| crystal | space group | system | theory | remark | result |
|---|---|---|---|---|---|
| Cd(0001) on Y2SiO5(−111) (X2 oxyorthosilicate structure) | - | - | ML-r2SCAN+rVV10 | this method failed a lab check | work of separation 0.66 J/m² |
| c-BN(110) with a PtCoO$_2$ overlayer | - | - | ML-r2SCAN with HSE06 band edges | this method failed a lab check | electron barrier 4.46 eV |
| Mg5Sc6Al4Sn5As20 | P21/c | interstitial Li | ML-hybrid DFT (HSE06) | further charges may be stable | transition level above valence band (+1/0) 0.98 eV |
| CsSe4S5 | P1 | - | ML-hybrid DFT (HSE06) | - | electronic permittivity 4.91 |
| (110) Fe$_3$AlH surface | Pm$\bar{3}$m, cubic | - | ML-DFT (r2SCAN) | - | surface energy 2.04 J/m2 |
| (110) V$_2$FeIr surface | Fm$\bar{3}$m, cubic | - | ML-RPBE | - | adsorption energy of C by RPBE 0.99 eV |
| Ca2YScIn2S6 | Cc | - | ML-TASK | - | predicted band gap 1.82 eV |
| (010) Mg$_4$Al$_8$ZnCo$_4$ surface | Pc, monoclinic | - | ML-DFT (PBEsol) | - | surface energy 1.40 J/m2 |
| O-terminated diamond(100) with a Lu$_5$Si$_3$ overlayer | - | - | ML-r2SCAN with HSE06 band edges | this method failed a lab check | electron barrier 3.40 eV |
| a-Se$_{16}$Sn$_{43}$Te$_{41}$ | - | - | ML-DFT (r2SCAN) | a learned potential made the glass | static dielectric constant 39.2 |
| BeGeP2 | I-42d | (110) surface | an ML model of the study of adsorption in HSE06+D4 (starting from r2SCAN's structures) | - | adsorption energy of O by HSE06+D4 0.00 eV |
| Tm$_6$Mn$_{23}$ | Fm$\bar{3}$m, cubic | Tm_Mn + Mn_Tm antisite pair, charge: 0 | ML-DFT (r2SCAN) | - | energy to exchange two nearby atoms 1.46 eV |
| AgBiS$_2$ | R$\bar{3}$, rhombohedral | - | ML-DFT (r2SCAN) | - | mean electron effective mass 0.38 m_e |
| CaPd$_2$Au$_3$In$_3$ | Amm2, orthorhombic | - | ML-DFT (r2SCAN) | - | predicted band gap 0.00 eV |
| Cu(111)/YF$_3$(010) (β-YF3 structure) stack | - | - | ML-r2SCAN+rVV10 with HSE06 band edges | - | electron barrier 3.97 eV |
| (31$\bar{1}$) Ti$_8$AgAu$_2$ surface | C2/m, monoclinic | - | ML-DFT (r2SCAN) | - | work function 4.02 eV |
| NaErP2S6 | P-31c | P vacancy | ML-r2SCAN+rVV10 with HSE06 band edges | further charges may be stable; 4f levels left out | transition level above valence band (0/-1) 2.13 eV |
| Li2Ni(SO4)2·4H2O | P21/c | - | ML-r2SCAN+U | - | hole mass 11.7 m_e |
| amorphous SiO$_2$/HfO$_2$ with a dipole layer of Te oxide (10.9×10¹⁴ cations/cm²) | - | - | ML-DFT (r2SCAN) | a learned potential made the glass; this method failed a lab check; the HfO2 is largely crystalline | threshold shift -0.913 V |
| Tb2Au2Pb | P4/mbm | Pb and Au on each other's sites, charge: 0 | ML-DFT (r2SCAN) | - | energy to exchange two nearby atoms 1.08 eV |
| Na$_3$Sn$_2$GeP$_3$ | Cm, monoclinic | - | ML-r2SCAN+rVV10 | without LO-TO splitting | highest zone-center phonon frequency 356 cm-1 |
| C$_2$H$_6$N$_2$O$_2$ | P4/n, tetragonal | - | ML-r2SCAN, quasi-harmonic to first order | - | mean linear thermal expansion at 300 K by r2SCAN 26.9 10⁻⁶/K |
| ZrS$_2$ monolayer/Ti$_3$C$_2$Cl$_2$ interface | - | - | ML-r2SCAN+rVV10 with HSE06 band edges | this method failed a lab check | electron barrier 0.25 eV |
| Ca$_2$Mn$_2$O$_2$SeS | Cm, monoclinic | - | ML-hybrid DFT (HSE06) | - | predicted band gap 3.33 eV |
| brownmillerite Ba$_2$In$_2$O$_5$(100) on top of monoclinic As$_2$Te$_3$(001) | - | - | ML-r2SCAN+rVV10 with HSE06 band edges | - | valence offset (film less substrate) -0.82 eV |
| Gd | P63/mmc | dilute Ta solute | ML-DFT (r2SCAN) | - | heat of solution from its element 1.44 eV |
| a-Al$_{43}$Si$_{40}$Zr$_{17}$ | - | - | ML-DFT (r2SCAN) | a learned potential made the glass; the modulus is about 15% above a fully relaxed glass's | Young's modulus 112 GPa |
| Cs5PTe | R3 | - | ML-r2SCAN+rVV10 | - | bulk modulus 11.2 GPa |
| monolayer MoSe2 on Ta2Se | - | - | ML-r2SCAN+rVV10 with HSE06 band edges | this method failed a lab check | electron barrier 0.29 eV |
| PtSe$_2$ monolayer/Cd(0001) interface | - | - | ML-r2SCAN+rVV10 with HSE06 band edges | this method failed a lab check | electron barrier 0.55 eV |
| orthorhombic Cu$_2$ZnSiSe$_4$ | - | zinc-on-silicon antisite (Zn$_{\mathrm{Si}}$), in the growth that favours it most | ML-r2SCAN with HSE06 band edges | further charges may be stable | formation energy with Fermi level in mid gap 0.84 eV |
| Sr$_2$Sc$_2$O$_5$ | Pmma, orthorhombic | - | ML-G0W0 with spin-orbit coupling | - | predicted band gap 5.04 eV |